Values estimated by a neural network for known or invented materials (not simulated directly)

| compound | functional | remark | conduction band offset (SrHfO3 relative to AgTaO3) [eV] |
|---|---|---|---|
| AgTaO3/SrHfO3 on CaSnO3(001) | an ML model of a dielectric-dependent hybrid with spin–orbit coupling | this method failed a lab check | 2.11 |